Estimated by a model fitted to DFT

## AlB2-type YSi2 (11-20) grown on Ac2O3 (0001)
estimated r2SCAN+rVV10 results
remark: this method failed a lab check: work of separation
work of separation: 1.5 J/m²

## Ca(001) on LaScO3(001) (orthorhombic perovskite structure)
estimated r2SCAN+rVV10 results
remark: this method failed a lab check: a work of adhesion's change between two substrates
work of separation: 1.2 J/m²

## NbAs (101) grown on PrMg2 (110)
estimated r2SCAN+rVV10 results
work of separation: 2.7 J/m²

## Pd4S (110) grown on Cu2WS4 (001)
estimated r2SCAN+rVV10 results
remark: this method failed a lab check: work of separation
work of separation: 1.4 J/m²

## Nb3Ge (100) grown on bcc W (100)
estimated r2SCAN+rVV10 results
work of separation: 5.7 J/m²

## P-3m1 ZrTe2(0001) on R3m Sb2TeSe2(0001)
estimated r2SCAN+rVV10 results
remark: this method failed a lab check: work of separation
work of separation: 0.3 J/m²

## LuRh2 (111) grown on Fe (111)
estimated r2SCAN+rVV10 results
work of separation: 3.6 J/m²

## Pnma MoO3(100) on P-3m1 ZrS2(0001)
estimated r2SCAN+rVV10 results
work of separation: 0.2 J/m²